{"formula": "amorphous As23Ge11Te39Se27", "xc": "ML-r²SCAN+D3", "remark": "a learned potential made the glass", "formation energy per atom (ΔE_f) [eV/atom]": 0.0}
{"formula": "a-La0.67Si0.17Y0.12Ti0.04O0.96N0.43", "xc": "ML-DFT-r2SCAN", "remark": "a learned potential made the glass", "formation energy per atom (ΔE_f) [eV/atom]": -2.7}